Approximate values: calculated results with some random noise added.

The approximate r2SCAN+rVV10 with HSE06 band edges data give the conduction-band edge of the film above that of the substrate for the HgI2(001)/InI(010) interface as -1.4 eV.
For a system consisting of the CdZnTe2(100) [zincblende (110)]/LaFeO3(100) interface, the approximate r2SCAN+rVV10 with HSE06 band edges conduction-band edge of the film above that of the substrate is about -0.75 eV.
The entry for F-43m BAs(110) on F-43m GaSb(110) records the approximate r2SCAN+rVV10 with HSE06 band edges conduction-band edge of the film above that of the substrate as 0.89 eV.
Our approximate r2SCAN+rVV10 with HSE06 band edges estimate of the conduction-band edge of the film above that of the substrate for the Cu2O(111)/ScAlN2(100) [wurtzite (11-20)] interface is -1.00 eV.
Based on approximate r2SCAN+rVV10 with HSE06 band edges, the conduction-band edge of the film above that of the substrate for the BaTiSi3O9(0001)/cubic C(111) interface is estimated at about -1.91 eV.
Our approximate r2SCAN+rVV10 with HSE06 band edges estimate of the conduction-band edge of the film above that of the substrate for the WSe2(0001)/SrF2(110) interface is about -3.9 eV.
The approximate r2SCAN+rVV10 with HSE06 band edges functional places the conduction-band edge of the film above that of the substrate for the FeSe2(101)/As2Se3(010) interface at 0.17 eV.
System: Cmcm Ta3N5(001) on P-3m1 Tm2O2S(0001) (remark: 4f levels left out); functional: approximate r2SCAN+rVV10 with HSE06 band edges; conduction-band edge of the film above that of the substrate: about -1.4 eV.
We report the approximate r2SCAN+rVV10 with HSE06 band edges conduction-band edge of the film above that of the substrate for the BP(110)/DyNiSb(110) interface (remark: 4f levels left out) as 1.28 eV.
In this work, the conduction-band edge of the film above that of the substrate for the BaO2(001)/InP(100) interface at the approximate r2SCAN+rVV10 with HSE06 band edges level is 1.31 eV.
Note on the BaMg2Bi2(0001)/ilmenite-type CaSnO3(0001) interface: conduction-band edge of the film above that of the substrate with approximate r2SCAN+rVV10 with HSE06 band edges is 0.96 eV.
